Values estimated by a neural network for real and hypothetical materials (not calculations)

[ML-r2SCAN shifted to the HSE06 gap] Li₄Be₂SiGeO₈ [P2₁/m]: n (E ∥ c, λ = 589 nm) = 1.65